Estimates from a network trained on simulations (not simulated directly).

| Compound | Space group | Method | Reflectivity (650 nm) [%] |
|---|---|---|---|
| Mn4Pd5In | Pmmm | ML-r2SCAN | 59.0 |